compound; space group; system; method; energy of formation [eV]
Ba2MgHgAs2Se; P63mc; neutral Se vacancy, Se-rich; ML-r2SCAN meta-GGA; 4.5
Bi2Ge2O7; Fd-3m, no. 227; neutral oxygen vacancy defect, O-rich conditions; ML-r2SCAN meta-GGA; 3.7
Cs12Ag5BiCuTa5Te20Se4; F222, no. 22; neutral silver vacancy defect, Ag-rich conditions; ML-r²SCAN+rVV10; 1.2
Ti3Sn2; Pnma, no. 62; neutral titanium vacancy defect, Ti-rich conditions; ML-r2SCAN meta-GGA; 1.6